# Surrogate-model predictions for materials that may not exist (not calculations)

crystal	symmetry	case	method	remark	result
Al₈GaPtTi₂	P2/m	-	ML-DFT (PBEsol)	-	electron-phonon resistivity at 300 K 25 uOhm cm
amorphous SiO₂/HfO₂ interface modified by an oxide layer of 50 at.% Sn and 50 at.% Li on a cation basis	-	-	ML-DFT (r2SCAN)	a learned potential made the glass; this method failed a lab check; the HfO2 is largely crystalline	shift in threshold voltage -0.48 V
InGaP₂(001) with a Ti₃AlC₂ overlayer	-	-	ML-r2SCAN with HSE06 band edges	this method failed a lab check	Schottky barrier Φ_n 0.6 eV
amorphous Sc2Sr2O5 on 4H-SiC	-	-	ML-r2SCAN with hybrid band edges	a learned potential made the glass; this method failed a lab check	E_c(insulator) - E_c(semiconductor) 0.1 eV
Fm-3m LiI(110) on I41/amd CaCrO4(101)	-	-	ML-r2SCAN+rVV10 with HSE06 band edges	-	E_v(film) - E_v(substrate) 2.5 eV
YPdGe5	P4/mmm	-	ML-DFT (r2SCAN)	-	formation energy -0.2 eV/atom
O₄PtSm₂	Cmce	-	ML-DFT (r2SCAN)	-	static dielectric constant ε_0 16
SSiY₂	I4₁/amd	neutral missing S atom, S-rich	ML-DFT (r2SCAN)	-	formation energy E_f 5.1 eV
bilayer MnSeS	-	-	ML-r2SCAN+rVV10	this method failed a lab check	interfacial work of separation 0.31 J/m^2
KBaVO4	Pnma	(101) surface	ML-r2SCAN+rVV10	-	ionization potential 5.3 eV
AgGeP₂Sc₂Ta₆	Pm	-	ML-DFT (r2SCAN)	-	modulus of rigidity (G) 87 GPa
LaSe₈W₆(010)	Pmm2	-	ML-DFT (r2SCAN)	-	work function φ 4.5 eV
glassy Te₈₅S₈Sb₇	-	-	ML-r2SCAN+rVV10	a learned potential made the glass	formation energy per atom (E_form) 0.1 eV/atom
Br₄KPdRb	P1	-	ML-hybrid DFT (HSE06)	-	estimated band-gap energy 2.7 eV
YTaRh2	P4/mmm	(001) surface	ML-RPBE	-	work function φ 2.3 eV
O₃₁Pd₁₁Sr₉	R3̄m	-	ML-DFT (r2SCAN)	without LO-TO splitting	top zone-centre optical mode 650 1/cm